Surrogate-model predictions

Task: estimate the surrogate r²SCAN+rVV10 result for CoPt(100) on La3TaO7(001) (remark: this method failed a lab check: work of separation).
Answer: work of separation 2.35 J/m²

Q: What does surrogate r²SCAN+rVV10 give for P-3m1 CaMg2Sb2(0001) on P63/mmc K3Sb(0001)?
A: The work of separation is 0.52 J/m².

Task: estimate the surrogate r²SCAN+rVV10 result for Co2MnAl(111) on Ru5Si3(010).
Answer: work of separation 4.78 J/m²

Task: estimate the surrogate r²SCAN+rVV10 result for R-3m Sb(0001) on R-3 MnTiO3(0001) (remark: this method failed a lab check: work of separation).
Answer: work of separation 0.56 J/m²

Q: What does surrogate r²SCAN+rVV10 give for Ni3N(10-11) on MoSe2(0001) (remark: this method failed a lab check: work of separation)?
A: The work of separation is 1.53 J/m².

Q: What does surrogate r²SCAN+rVV10 give for ScS(100) on TiAlN2(110) [rock salt (100)]?
A: The work of separation is 0.8 J/m².

Task: estimate the surrogate r²SCAN+rVV10 result for CaNb2O6(100) on Se(10-10).
Answer: work of separation 0.63 J/m²

Task: estimate the surrogate r²SCAN+rVV10 result for Mo3Ga(111) on Ru(10-10).
Answer: work of separation 5.12 J/m²